Estimates for ideal, clean interfaces

the rutile IrO2(110)/tetragonal YB4(001) interface was studied in ML-estimated r²SCAN+rVV10, where its work per unit area to separate the interface into two free surfaces equals 4.86 J/m2. Al3Sc(111) in contact with C54-type TiSi2(010) was studied in ML-estimated r²SCAN+rVV10 (remark: this method has passed no lab check, and failed one on pairs that react), where its reversible work per unit area to separate the interface into two free surfaces equals 2.68 J/m2. Within ML-estimated r²SCAN+rVV10, the hexagonal Tm(10-10)/tetragonal Ni2B(110) interface is found to have a work per unit area to separate the interface into two free surfaces of 4.3 J/m2. P63/mcm Ti5Si3(10-10) on Pm-3m TlCl(100) was studied in ML-estimated r²SCAN+rVV10 (remark: this method failed a lab check: work of separation), where its work per unit area to separate the interface into two free surfaces equals 1.03 J/m2. the L-Mg2NF(001)/tetragonal ZnSnP2(100) interface was studied in ML-estimated r²SCAN+rVV10, where its work per unit area to separate the interface into two free surfaces equals 0.47 J/m2. Within ML-estimated r²SCAN+rVV10, the cubic YZn(111)/SiC(110) [F-43m] interface (remark: this method failed a lab check: work of separation) is found to have a work per unit area to separate the interface into two free surfaces of 2.99 J/m2. Within ML-estimated r²SCAN+rVV10, the cubic Nb3Al2C(100)/cubic FeNi3(100) interface is found to have a work per unit area to separate the interface into two free surfaces of 4.44 J/m2. the CrB-type TaB(010)/marcasite-type CuSe2(101) interface was studied in ML-estimated r²SCAN+rVV10, where its work per unit area to separate the interface into two free surfaces equals 4.67 J/m2. Within ML-estimated r²SCAN+rVV10, the anti-ThCr2Si2-type Gd2BiO2(101)/1T-PtTe2(0001) interface is found to have a work per unit area to separate the interface into two free surfaces of 0.77 J/m2. the L10 MnPt(101)/tetragonal LaCuOS(001) interface was studied in ML-estimated r²SCAN+rVV10 (remark: this method failed a lab check: work of separation), where its work per unit area to separate the interface into two free surfaces equals 1.8 J/m2. Within ML-estimated r²SCAN+rVV10, In(101) in contact with V-terminated V3Si(001) (remark: this method has passed no lab check, and failed one on pairs that react) is found to have a reversible work per unit area to separate the interface into two free surfaces of 2.42 J/m2. Within ML-estimated r²SCAN+rVV10, Cmcm VB(001) on Pnma Nb2C(100) is found to have a work per unit area to separate the interface into two free surfaces of 3.91 J/m2. the cubic Mo3Si(100)/α-W(110) interface was studied in ML-estimated r²SCAN+rVV10, where its work per unit area to separate the interface into two free surfaces equals 4.91 J/m2. Pd(111) in contact with Sc-terminated ScB2(0001) was studied in ML-estimated r²SCAN+rVV10 (remark: this method has passed no lab check, and failed one on pairs that react), where its reversible work per unit area to separate the interface into two free surfaces equals 5 J/m2. Within ML-estimated r²SCAN+rVV10, the orthorhombic FeB(210)/L21 Co2FeAl(100) interface is found to have a work per unit area to separate the interface into two free surfaces of 4.23 J/m2. Within ML-estimated r²SCAN+rVV10, the tetragonal CuMnAs(001)/orthorhombic GeSe(001) interface (remark: this method failed a lab check: work of separation) is found to have a work per unit area to separate the interface into two free surfaces of 1.55 J/m2. Within ML-estimated r²SCAN+rVV10, the trigonal TiTe2(0001)/monoclinic TaS3(10-1) interface is found to have a work per unit area to separate the interface into two free surfaces of 0.22 J/m2. Within ML-estimated r²SCAN+rVV10, Ti(0001) in contact with Ti-terminated Ti2GaC(0001) (remark: this method has passed no lab check, and failed one on pairs that react) is found to have a reversible work per unit area to separate the interface into two free surfaces of 4.39 J/m2. Within ML-estimated r²SCAN+rVV10, the cubic MgAu(111)/hexagonal SrAgP(0001) interface (remark: this method failed a lab check: work of separation) is found to have a work per unit area to separate the interface into two free surfaces of 1.98 J/m2. the trigonal SrMg2As2(10-11)/tetragonal HfO2(001) interface was studied in ML-estimated r²SCAN+rVV10, where its work per unit area to separate the interface into two free surfaces equals 0.8 J/m2. Cmcm ScSi(001) on P4mm BaTiO3(100) was studied in ML-estimated r²SCAN+rVV10 (remark: this method failed a lab check: work of separation), where its work per unit area to separate the interface into two free surfaces equals 1.6 J/m2. Within ML-estimated r²SCAN+rVV10, the tetragonal Cu2HgSiTe4(110)/rhombohedral RbDyS2(10-14) interface is found to have a work per unit area to separate the interface into two free surfaces of 0.52 J/m2. Within ML-estimated r²SCAN+rVV10, the trirutile MgTa2O6(100)/orthorhombic Na2PtO2(010) interface is found to have a work per unit area to separate the interface into two free surfaces of 0.85 J/m2. the CsCl-type TbZn(111)/antiperovskite Ti3InN(111) interface was studied in ML-estimated r²SCAN+rVV10, where its work per unit area to separate the interface into two free surfaces equals 2.9 J/m2.